RbF (Aem2) by ML-HSE06 hybrid DFT → predicted minimum vertical gap between the valence and conduction bands 7.8 eV
Y2MgGeO6 (Pna21) by ML-r2SCAN meta-GGA → predicted minimum vertical gap between the valence and conduction bands 4.6 eV
Cs4CaCd3Cl12 (P21) by ML-r2SCAN+rVV10 → predicted minimum vertical gap between the valence and conduction bands 4.1 eV
Na3ZnB5S10 (P21/c) by ML-HSE06 hybrid DFT → predicted minimum vertical gap between the valence and conduction bands 4.0 eV
Y2OS2 (P4/nmm) by ML-HSE06+D3 → predicted minimum vertical gap between the valence and conduction bands 1.9 eV
SrTi3Ge2Te9 (P-1) by ML-r2SCAN+rVV10 → predicted minimum vertical gap between the valence and conduction bands 0.3 eV
CaPuTa13V2O41 (I-4m2) by ML-HSE06 hybrid DFT → predicted minimum vertical gap between the valence and conduction bands 3.0 eV
Ba3Lu2N4 (C2/m) by ML-HSE06 hybrid DFT → predicted minimum vertical gap between the valence and conduction bands 1.2 eV
Ca2MnInS5 (Cmc21) by ML-HSE06 hybrid DFT → predicted minimum vertical gap between the valence and conduction bands 1.1 eV
CuHg(SeO3)2 (P21/c) by ML-HSE06 hybrid DFT → predicted minimum vertical gap between the valence and conduction bands 3.9 eV
In2NpI4F2 (C2/m) by ML-HSE06 hybrid DFT → predicted minimum vertical gap between the valence and conduction bands 1.9 eV
MgGe2P2 (I41/amd) by ML-HSE06 hybrid DFT → predicted minimum vertical gap between the valence and conduction bands 1.2 eV